## cubic lithium chromate in No. 227, (100)-oriented surface, from the bulk band edges
ML-HSE results
ionization energy: 8.6 eV

## rhombohedral Ca<sub>3</sub>Bi<sub>2</sub>S<sub>6</sub> in No. 166, (0001)-oriented surface, from the bulk band edges
ML-r2SCAN+rVV10 results
ionization energy: 6.3 eV